Q: What does ML-r2SCAN give for ScB2 (P6/mmm)?
A: The bare plasma frequency ωpl is 5.7 eV.

Q: What does ML-r2SCAN give for Mg4Pd3Ga (Pmm2)?
A: The bare plasma frequency ωpl is 5.7 eV.

Task: estimate the ML-r2SCAN result for Au6 In12 La5 Mg10 (R3m, #160).
Answer: bare plasma frequency ωpl 2.7 eV

Q: What does ML-r2SCAN give for Ga1 La3 Ni3 (Cmcm, #63)?
A: The bare plasma frequency ωpl is 2.7 eV.

Q: What does ML-r2SCAN give for Ge2 Lu1 Sn2 Ta1 V2 (P312, #149)?
A: The bare plasma frequency ωpl is 2.2 eV.

Task: estimate the ML-r2SCAN result for In2 Mg9 Zn1 (P4/mmm, #123).
Answer: bare plasma frequency ωpl 7.3 eV

Q: What does ML-r2SCAN give for Be2 C2 Sc1 (P-3m1, #164)?
A: The plasma energy ħω_p (r2SCAN) is 5.7 eV.

Q: What does ML-r2SCAN give for Ni5 Pt1 (C2/m, #12)?
A: The bare plasma frequency ωpl is 6.1 eV.

Q: What does ML-r2SCAN give for Ga4 La3 Rh7 (Amm2, #38)?
A: The bare plasma frequency ωpl is 2.7 eV.

Task: estimate the ML-r2SCAN result for Ga4 Ir1 Pt1 (I41/amd, #141).
Answer: bare plasma frequency ωpl 6.8 eV

Task: estimate the ML-r2SCAN result for Ba1 Ir4 Si4 (I4/m, #87).
Answer: bare plasma frequency ωpl 3.1 eV

Task: estimate the ML-r2SCAN result for B1 Mn6 P1 (C2, #5).
Answer: bare plasma frequency ωpl 1.3 eV

Task: estimate the ML-r2SCAN result for B10 Cd2 Hf6 Nb1 Ti1 (P4/mmm, #123).
Answer: bare plasma frequency ωpl 3.2 eV

Q: What does ML-r2SCAN give for LaNi5As2 (Immm)?
A: The bare plasma frequency ωpl is 3.1 eV.

Task: estimate the ML-r2SCAN result for Al6 Ge2 Pt1 (P-62m, #189).
Answer: bare plasma frequency ωpl 5.4 eV

Q: What does ML-r2SCAN give for TaPt5 (Cmmm)?
A: The bare plasma frequency ωpl is 4.1 eV.

Task: estimate the ML-r2SCAN result for MgZnAl4 (Pmma).
Answer: bare plasma frequency ωpl 8.2 eV

Task: estimate the ML-r2SCAN result for Ga12 Ni1 Sr2 (P4/mmm, #123).
Answer: bare plasma frequency ωpl 5.0 eV

Task: estimate the ML-r2SCAN result for HfCrSi (P-62m).
Answer: bare plasma frequency ωpl 2.5 eV

Task: estimate the ML-r2SCAN result for Ag5In6 (C2/m).
Answer: bare plasma frequency ωpl 6.2 eV

Q: What does ML-r2SCAN give for Sn1 Y11 (P6/mmm, #191)?
A: The bare plasma frequency ωpl is 1.6 eV.

Task: estimate the ML-r2SCAN result for Ag2 Ba1 Ca3 Pd1 Pt1 (R3m, #160).
Answer: bare plasma frequency ωpl 3.1 eV

Q: What does ML-r2SCAN give for Ca1 Ir1 Ni1 Si1 (Cmmm, #65)?
A: The bare plasma frequency ωpl is 4.0 eV.

Task: estimate the ML-r2SCAN result for Ba4 Ca2 Fe4 In8 Pd10 Pt5 (Fmmm, #69).
Answer: bare plasma frequency ωpl 2.4 eV

Q: What does ML-r2SCAN+rVV10 give for Ta3Nb2V2Te4Se10 (P21/m)?
A: The bare plasma frequency ωpl is 1.1 eV.

Task: estimate the ML-r2SCAN result for Au1 Ga1 La1 Mg1 (I-4m2, #119).
Answer: bare plasma frequency ωpl 4.2 eV

Q: What does ML-r2SCAN give for Bi3 Mn2 (C2/m, #12)?
A: The bare plasma frequency ωpl is 3.8 eV.

Q: What does ML-r2SCAN+U give for Ag3 Ni3 O8 Pd1 (C2/m, #12)?
A: The bare plasma frequency ωpl is 1.5 eV.

Q: What does ML-r2SCAN give for Cd1 Ge3 In12 (P4/mmm, #123)?
A: The bare plasma frequency ωpl is 7.6 eV.

Q: What does ML-r2SCAN give for Ba4Y6ZnIn (R3)?
A: The bare plasma frequency ωpl is 1.2 eV.

Q: What does ML-r2SCAN give for N9 Ti10 (C2/c, #15)?
A: The bare plasma frequency ωpl is 3.4 eV.

Task: estimate the ML-r2SCAN result for Ca1 H1 Ni1 Si1 (P4/nmm, #129).
Answer: bare plasma frequency ωpl 4.4 eV